Machine-learning estimates, not calculations

Crystal  Method  Remark  Work of separation per unit area [J/m2]
TaN(10-10) [P-6m2] on a trigonal BaMg2Bi2(0001) substrate  ML-r2SCAN+rVV10  this method failed a lab check: work of separation  0.89